At the ML-r²SCAN with HSE06 band edges level, interstitial Se in Al2GeSe [I-42d] (in the growth that favours it most) (remark: further charges may be stable) shows a defect formation enthalpy with the Fermi energy at midgap of 3.1 eV.